Surrogate-model predictions for possibly hypothetical materials (not calculations):

With ML-r²SCAN+rVV10, we obtain for CrB-type NbB(010) with an Al(111) overlayer (remark: this method failed a lab check) a work of separation of 3.8 J/m².
Calculations on Ti-terminated 312 MAX-type Ti$_3$SiC$_2$(0001) with a Pd(111) overlayer with ML-r²SCAN+rVV10 (remark: this method failed a lab check) yield a work of separation of 5.6 J/m².
With ML-r²SCAN+rVV10, we obtain for anti-rutile-type Ti$_2$N(110) with a Pd(001) overlayer (remark: this method failed a lab check) a work of separation of 4.5 J/m².
With ML-r²SCAN+rVV10, we obtain for Ta-terminated ε-Fe2N-type Ta$_2$N(0001) with a V(110) overlayer (remark: this method failed a lab check) a work of separation of 5.7 J/m².
With ML-r²SCAN+rVV10, we obtain for FeSi-type RhSi(110) with a Pt(001) overlayer (remark: this method failed a lab check) a work of separation of 4.1 J/m².
With ML-r²SCAN+rVV10, we obtain for C40-type TaSi$_2$(11−21) with a V(110) overlayer (remark: this method failed a lab check) a work of separation of 4.7 J/m².
Calculations on X2 oxyorthosilicate-type Y$_2$SiO$_5$(−111) with a La(111) overlayer with ML-r²SCAN+rVV10 (remark: this method failed a lab check) yield a work of separation of 1.4 J/m².
With ML-r²SCAN+rVV10, we obtain for β-YF3-type YF$_3$(010) with a Pb(001) overlayer (remark: this method failed a lab check) a work of separation of 0.2 J/m².